amorphous Nb69Si31 oxide
functional: ML-r²SCAN+rVV10
remark: a learned potential made the glass
elastic modulus: 60 GPa

amorphous Si53Hf47 oxide
functional: ML-r²SCAN+rVV10
remark: a learned potential made the glass
elastic modulus: 87 GPa

Al$_{15}$C$_{42}$N$_{43}$ glass (mass density 3.256 g cm⁻³)
functional: ML-r²SCAN+rVV10
remark: a learned potential made the glass
elastic modulus: 494 GPa

amorphous Te68Zr21Sc11 oxide
functional: ML-r²SCAN+rVV10
remark: a learned potential made the glass
elastic modulus: 55 GPa